Approximate values from a learned model for materials that may not exist

ML-r²SCAN run on SmOF [#129] finished: electron mass (in the ab plane) = 0.74 m_e